Machine-learning estimates, not calculations

crystal	space group	case	theory	result
hexagonal La2O3	-	As_La-V_O complex	ML-predicted HSE06	complex binding energy with E_F at mid-gap 0.69 eV
β-Ga2O3	-	one Cu atom in place of a host Ga atom next to Li occupying one Ga site	ML-predicted HSE06	reaction energy gain for Cu_Ga(+1) + Li_Ga(+1) → Cu_Ga–Li_Ga(+2) 0.7 eV
zinc-blende GaAs	F-43m	I-on-As substitution and the I_As substitutional defect side by side	estimated HSE06	binding energy (positive if they attract) (I_As(0) + I_As(+2) → I_As–I_As(+2)) 0.13 eV
rhombohedral LaAlO3	-	Ca on La's site next to interstitial Cu	ML-estimated HSE06	binding energy for E_F pinned at the conduction band's bottom 0.14 eV
c-In2O3	-	1NN complex of substitutional Hf on the In site with the C_In substitutional defect	estimated HSE06	association energy for C_In(+2) + Hf_In(+1) → C_In–Hf_In(+3) -0.13 eV
monoclinic HfO2	P21/c	complex of an extra Cu atom between lattice sites and W occupying one Hf site at nearest-neighbour separation	surrogate HSE06	complex binding energy for total charge -1 0.8 eV
α-quartz SiO2	P3221	Mg-on-Si substitution paired with an extra Cu atom between lattice sites at nearest-neighbour distance	ML-predicted HSE06	energy released by the reaction Mg_Si(0) + Cu_i(+1) → Mg_Si–Cu_i(+1) 2.98 eV
4H-SiC	-	interstitial N with the Al_C substitutional defect as its nearest neighbour	ML-HSE06	binding energy (positive if they attract) (between neutral defects) 1.41 eV